| compound | symmetry | method | result |
|---|---|---|---|
| AlRu₅Sc₂Si₂ | No. 127 | ML-r²SCAN | g(EF) 0.61 per eV per atom |
| LiXe₃F₁₂As | No. 4 | ML-r2SCAN+rVV10 shifted to the HSE06 gap | lowest photon energy with direct absorption coefficient α_dir ≥ 10 μm⁻¹ 5.9 eV |
| Co₃Mn₃Sc₄Lu₂O₁₈ | No. 14 | ML-r²SCAN | net magnetization 0.21 T |
| MgCa₂Ti₂ | No. 166 | ML-r²SCAN | Im ε_inter at ħω = 5 eV 3.0 |